Estimates for ideal, clean interfaces

Task: estimate the surrogate r2SCAN+rVV10 result for Ti₂O₃ (112̄0) [R3̄c]/In (110) [I4/mmm].
Answer: interface separation energy 0.86 J/m²

Task: estimate the surrogate r2SCAN+rVV10 result for Pd (100) [Fm3̄m]/ZnO (101̄0) [P6₃mc] (remark: this method failed a lab check: work of separation).
Answer: interface separation energy 1.91 J/m²

Q: What does surrogate r2SCAN+rVV10 give for TiAl(101) on TiO2-ended BaTiO3(001) (cubic perovskite structure) (remark: this method failed a lab check: a work of adhesion's change between two substrates)?
A: The work of interfacial separation per unit area is 2.32 J/m².

Task: estimate the surrogate r2SCAN+rVV10 result for Co(0001) on HfN(001) (rock salt structure) (remark: this method has passed no lab check, and failed one on pairs that react).
Answer: work of interfacial separation per unit area 3.33 J/m²

Task: estimate the surrogate r2SCAN+rVV10 result for V₃B₂ (201) [P4/mbm]/ZrOS (110) [P2₁3] (remark: this method failed a lab check: work of separation).
Answer: interface separation energy 2.49 J/m²

Task: estimate the surrogate r2SCAN+rVV10 result for CaPtO₃ (010) [Cmcm]/SrSi₆N₈ (100) [Imm2].
Answer: interface separation energy 1.36 J/m²

Task: estimate the surrogate r2SCAN+rVV10 result for Ac (111) [Fm3̄m]/Dy (0001) [P6₃/mmc].
Answer: interface separation energy 1.66 J/m²

Task: estimate the surrogate r2SCAN+rVV10 result for Ag (110) [Fm3̄m]/Cu₂ZnGeTe₄ (001) [I4̄] (remark: this method failed a lab check: work of separation).
Answer: interface separation energy 1.37 J/m²

Task: estimate the surrogate r2SCAN+rVV10 result for CoGe₂ (110) [Cmce]/HoHg (100) [Pm3̄m].
Answer: interface separation energy 3.27 J/m²

Task: estimate the surrogate r2SCAN+rVV10 result for Rh₂P (111) [Fm3̄m]/ZnSe (111)B [F4̄3m] (remark: this method failed a lab check: work of separation).
Answer: interface separation energy 1.62 J/m²

Q: What does surrogate r2SCAN+rVV10 give for P42/mnm IrO2(101) on F-43m CuBr(100) (remark: this method failed a lab check: work of separation)?
A: The interface separation energy is 0.81 J/m².

Q: What does surrogate r2SCAN+rVV10 give for P63/mmc Ti3Al(0001) on P-4m2 InGaAs2(100) [zincblende (110)] (remark: this method failed a lab check: work of separation)?
A: The interface separation energy is 2.46 J/m².

Q: What does surrogate r2SCAN+rVV10 give for DyH₂ (111) [Fm3̄m]/SrAg₅ (0001) [P6/mmm]?
A: The interface separation energy is 1.55 J/m².

Q: What does surrogate r2SCAN+rVV10 give for LaPb₃ (110) [Pm3̄m]/BaZnF₄ (010) [Cmc2₁] (remark: this method failed a lab check: work of separation)?
A: The interface separation energy is 0.62 J/m².

Q: What does surrogate r2SCAN+rVV10 give for PdCoO₂ (0001) [R3̄m]/LaMg₃ (110) [Fm3̄m]?
A: The interface separation energy is 4.97 J/m².

Task: estimate the surrogate r2SCAN+rVV10 result for P4/mmm CoPt(001) on P6/mmm ScB2(11-20).
Answer: interface separation energy 4.34 J/m²

Task: estimate the surrogate r2SCAN+rVV10 result for YNi₂ (111) [Fd3̄m]/Co (0001) [P6₃/mmc].
Answer: interface separation energy 3.57 J/m²

Q: What does surrogate r2SCAN+rVV10 give for Ag₃Sn (100) [Pmmn]/Pt₂Si₃ (0001) [P6₃/mmc]?
A: The interface separation energy is 1.9 J/m².

Task: estimate the surrogate r2SCAN+rVV10 result for Hf₅Al₃N (101̄0) [P6₃/mcm]/Hf₃Te₂ (001) [I4/mmm].
Answer: interface separation energy 0.86 J/m²

Q: What does surrogate r2SCAN+rVV10 give for Os (0001) deposited on Mg-terminated cubic perovskite-structured KMgF₃ (001) (remark: this method failed a lab check: a work of adhesion's change between two substrates)?
A: The work of interfacial separation per unit area is 0.59 J/m².

Q: What does surrogate r2SCAN+rVV10 give for TiIr₃ (110) [Pm3̄m]/GaSb (110) [F4̄3m] (remark: this method failed a lab check: work of separation)?
A: The interface separation energy is 2.99 J/m².

Q: What does surrogate r2SCAN+rVV10 give for P63/mmc GaSe(0001) on F-43m TbNiSb(100)?
A: The interface separation energy is 0.61 J/m².

Q: What does surrogate r2SCAN+rVV10 give for Au (110) [Fm3̄m]/YH₂ (110) [Fm3̄m]?
A: The interface separation energy is 2.42 J/m².

Q: What does surrogate r2SCAN+rVV10 give for Fd-3m SrPd2(100) on F-43m GaP(110) (remark: this method failed a lab check: work of separation)?
A: The interface separation energy is 1.79 J/m².